Neural-network predictions for possibly hypothetical materials.

Formula & Symmetry & Case & Method & Remark & Transition level above valence band (0/-1) [eV] \\
\hline
Y2O2S & P-3m1 & Fe on Y's site & ML-hybrid DFT (HSE06) & further charges may be stable & 1.6 \\
beryllium selenide & P6$_{3}$mc & antisite beryllium on the selenium sublattice & ML-r2SCAN+rVV10 with HSE06 band edges & further charges may be stable & 2.4 \\